Approximate values: calculated results with some random noise added.

According to approximate r²SCAN+rVV10, the work of separation per unit area for rhombohedral GeSb2Te4(0001)/scheelite-type CaZnF4(001) equals 0.17 J m⁻².
This section concerns F on O's site next to Sr on Hf's site in monoclinic HfO2 (P21/c), whose E_rel (lowest found at r = 4.98 Å, q = -1, zero at the nearest pair) in approximate r2SCAN is about 0.6 eV.
For C15 YPt2(100)/hexagonal LaSeF(10-10) (remark: this method failed a lab check: work of separation), approximate r²SCAN+rVV10 gives the work of separation per unit area as 1.10 J m⁻².
Density functional theory with approximate r²SCAN+rVV10 puts the work of separation per unit area for tetragonal FeGa3(101)/cubic BP(110) at about 2.14 J m⁻².
With approximate r²SCAN+rVV10 with HSE06 band edges, the VBM of Lu2Si2O7 relative to LaSeF for C2/m Lu2Si2O7(110) on P63/mmc LaSeF(10-10) is -1.87 eV.
With the approximate HSE06 functional, the metastable (+1/0) charge transition level above the VBM for the H–H complex (H_i–H_i) in wurtzite aluminum nitride works out to 0.7 eV.
Modelling F migration by the vacancy mechanism in TiO2 (P42/mnm, rutile, on O's site, paired with a vacancy of O, charge +3) (remark: The guest and the vacancy have formal charges of one sign, so they may repel, and be kept together only by the definition) with approximate r2SCAN, one finds that the migration barrier in all three dimensions is about 1.6 eV.
Evaluating the E(impurity at interface) − E(impurity in bulk Ge) for the Ge/Si(111) heterojunction with Na incorporated interstitially at the interface (incorporated dose: 1.95x10^14 at/cm2) with approximate HSE06 gives about -0.14 eV.
For orthorhombic ScAlN2(010) [wurtzite (10-10)]/cubic CaO(100), the approximate r²SCAN+rVV10 with HSE06 band edges CBM of ScAlN2 relative to CaO is -0.07 eV.
The free energy of grain boundary segregation for aluminum in titanium at 800 K, according to approximate r2SCAN, is -0.19 eV.
Note that the approximate r2SCAN highest saddle-point energy for solute jumps for vacancy-assisted diffusion of substitutional Na on Ca sites in fluorite-type calcium fluoride (charge state -3) (remark: The guest and the vacancy have formal charges of one sign, so they may repel, and be kept together only by the definition) is about 1.38 eV.
The approximate r2SCAN number for the diffusion barrier in the (1 0 0) plane (upper limit) of Zr migration by the interstitial mechanism in Ga2O3 (C2/m, β-phase, charge +4) (remark: In r2SCAN a form with the displaced host atom further from the guest, or the host further rearranged, lies up to 0.2 eV below the lowest compact form) is about 2.03 eV.
Next is the vacancy–Sc complex (VAl–ScAl) in wurtzite aluminum nitride (remark: Sc_Al–v_Al can rearrange into a lower defect; v_Al can rearrange into a lower defect), where approximate HSE06 puts the pair binding energy for (Sc_Al-V_Al)′ from Sc_Al^× + V_Al′ (> 0 is attractive) at about 0.04 eV.
The approximate r2SCAN functional places the dopant energy at the interface relative to that in bulk AlAs for the AlAs/GaAs(001) heterostructure with an interfacial As atom replaced by Sb (incorporated dose: 1.56x10^14 at/cm2) at -0.31 eV.
The predicted CBM of SnSe2 relative to CdPSe3 for 1L-SnSe2/1L-CdPSe3, using approximate r²SCAN+rVV10 with HSE06 band edges, is -1.22 eV.
If you need the E_rel (lowest found at r = 4.26 Å, q = +2, zero at the nearest pair) for the Sb–F complex (SbSn–FO) in rutile tin dioxide (P4_2/mnm), approximate r2SCAN gives about -0.36 eV.
For a system consisting of rhombohedral KLaO2(0001)/rhombohedral Sb2TeSe2(0001), the approximate r²SCAN+rVV10 with HSE06 band edges CBM of KLaO2 relative to Sb2TeSe2 is 5.1 eV.
